formula	theory	remark	electron injection barrier [eV]
NiBi2/Ge(111)	ML-r2SCAN with HSE06 band edges	this method failed a lab check	0.64
Ni2In on 6H-SiC(0001)	ML-r2SCAN with HSE06 band edges	this method failed a lab check	1.11
CuAl/SiGe(100)	ML-r2SCAN with HSE06 band edges	this method failed a lab check	0.67
TaB/GaN(000-1)	ML-r2SCAN with HSE06 band edges	this method failed a lab check	0.18
ScAs/4H-SiC(000-1)	ML-r2SCAN with HSE06 band edges	this method failed a lab check	2.25
AuCu on β-Ga2O3(001)	ML-r2SCAN with HSE06 band edges	this method failed a lab check	1.38
Nb3Au2/β-Ga2O3(100)	ML-r2SCAN with HSE06 band edges	this method failed a lab check	0.35
Ti3SiC2 on Ga2AsP(001)	ML-r2SCAN with HSE06 band edges	this method failed a lab check	0.82
Hf5Ge3 on ZnO(000-1)	ML-r2SCAN with HSE06 band edges	this method failed a lab check	0.10
ZrW2/AlN(10-10)	ML-r2SCAN with HSE06 band edges	this method failed a lab check	2.63
Gd5Si3/c-BN(001)	ML-r2SCAN with HSE06 band edges	this method failed a lab check; 4f levels left out	3.28
VIr3/GaAs(110)	ML-r2SCAN with HSE06 band edges	this method failed a lab check	0.51
IrTe2/GaAs(100)	ML-r2SCAN with HSE06 band edges	this method failed a lab check	0.85
TiCu2Al/GaN(000-1)	ML-r2SCAN with HSE06 band edges	this method failed a lab check	0.91
Pt5Ga3/diamond(100)	ML-r2SCAN with HSE06 band edges	this method failed a lab check	4.63
ZrIr3/4H-SiC(000-1)	ML-r2SCAN with HSE06 band edges	this method failed a lab check	1.26